According to ML-r2SCAN+rVV10, Rb2Tl6Ge4Te3S9 (I-4m2) has a CBM effective mass of 0.65 m_e. According to ML-r2SCAN+rVV10, TaS2I2 (P-1, No. 2) has a CBM effective mass of 1.65 m_e.